Surrogate-model predictions

crystal	theory	remark	ideal work of separation [J/m2]
LaTe(100) (Fm-3m) deposited on ThRh3(100) (Pm-3m)	ML-predicted r2SCAN+rVV10	-	3
Pm-3m MgAu(110) on Fd-3m NdMg2(110)	ML-predicted r2SCAN+rVV10	-	1.8
MoO2(100) (P21/c) deposited on Ta2Ni(211) (I4/mcm)	ML-predicted r2SCAN+rVV10	-	3.3
Bi12GeO20(100) (I23) deposited on K2SnCl6(100) (Fm-3m)	ML-predicted r2SCAN+rVV10	-	0.3
BaAg5(0001) (P6/mmm) deposited on Hf3Si2(100) (P4/mbm)	ML-predicted r2SCAN+rVV10	-	2.6
YAg(110) (Pm-3m) deposited on Cu2ZnSiTe4(001) (I-42m)	ML-predicted r2SCAN+rVV10	this method failed a lab check: work of separation	1.5
TiN(001) on WO3(010) (monoclinic tungsten trioxide structure)	ML-predicted r2SCAN+rVV10	this method failed a lab check: a work of adhesion's change between two substrates	1.2
Th(111) (Fm-3m) deposited on InAs(100) (F-43m)	ML-predicted r2SCAN+rVV10	this method failed a lab check: work of separation	2.4
CoPt(100) (P4/mmm) deposited on V3Sn(110) (Pm-3n)	ML-predicted r2SCAN+rVV10	-	5.7
FeNi3(100) (Pm-3m) deposited on PtS(110) (P42/mmc)	ML-predicted r2SCAN+rVV10	this method failed a lab check: work of separation	3
MoO2(10-1) (P21/c) deposited on CaMgC2O6(10-11) (R-3)	ML-predicted r2SCAN+rVV10	this method failed a lab check: work of separation	0.6
FeAl3Si2(001) (Pbcn) deposited on Ti3O(0001) (P-31c)	ML-predicted r2SCAN+rVV10	-	3.9
Sn(100) (I41/amd) deposited on CuRhO2(10-11) (R-3m)	ML-predicted r2SCAN+rVV10	this method failed a lab check: work of separation	2.1
Ag(110) (Fm-3m) deposited on BaH2(100) (Pnma)	ML-predicted r2SCAN+rVV10	this method failed a lab check: work of separation	1.2
VB(111) (Cmcm) deposited on AgScSe2(0001) (P-3m1)	ML-predicted r2SCAN+rVV10	this method failed a lab check: work of separation	1.4
R3m Sb2TeSe2(0001) on R-3m KPrO2(0001)	ML-predicted r2SCAN+rVV10	-	0.4
Cu2GeTe3(121) (Imm2) deposited on LaPt2(111) (Fd-3m)	ML-predicted r2SCAN+rVV10	-	2.5
Mg(0001) on HfSi(210) (FeB structure)	ML-predicted r2SCAN+rVV10	this method has passed no lab check, and failed one on pairs that react	2
CoSi2(110) (Fm-3m) deposited on CoPt(001) (P4/mmm)	ML-predicted r2SCAN+rVV10	-	4.3
P42/mnm CoGa3(111) on R-3m Bi3Se4(0001)	ML-predicted r2SCAN+rVV10	-	0.9
HfB2(10-11) (P6/mmm) deposited on SrTl(100) (Pm-3m)	ML-predicted r2SCAN+rVV10	-	1.9
α-cristobalite-structured SiO2(101) with an AgMg(110) overlayer	ML-predicted r2SCAN+rVV10	this method failed a lab check: a work of adhesion's change between two substrates	0.3
YRh2(110) (Fd-3m) deposited on Rb2PbCl6(110) (Fm-3m)	ML-predicted r2SCAN+rVV10	this method failed a lab check: work of separation	2.5
CdSe(110) (F-43m) deposited on GdGaO3(001) (Pnma)	ML-predicted r2SCAN+rVV10	-	0.7
Y4C5(100) (Pbam) deposited on HfIr3(110) (Pm-3m)	ML-predicted r2SCAN+rVV10	-	3.3
MgGeP2(101) (I-42d) deposited on CsS(010) (Immm)	ML-predicted r2SCAN+rVV10	-	0.7
NdCd(100) (Pm-3m) deposited on SrMg2As2(0001) (P-3m1)	ML-predicted r2SCAN+rVV10	this method failed a lab check: work of separation	1.3
Cu(111) (Fm-3m) deposited on SrSn(010) (Cmcm)	ML-predicted r2SCAN+rVV10	-	1.5
Sr2NI(10-14) (R-3m) deposited on BaTiO3(210) (P4mm)	ML-predicted r2SCAN+rVV10	-	2.1
Li2CeP2(0001) (P-3m1) deposited on Cu2HgSiTe4(110) (I-42m)	ML-predicted r2SCAN+rVV10	-	0.6
P-3m1 Ag2F(10-10) on Pm-3m YPt3(100)	ML-predicted r2SCAN+rVV10	-	2.8
Ta4AlC3(0001) (P63/mmc) deposited on CaIr2P2(0001) (P3221)	ML-predicted r2SCAN+rVV10	this method failed a lab check: work of separation	3.7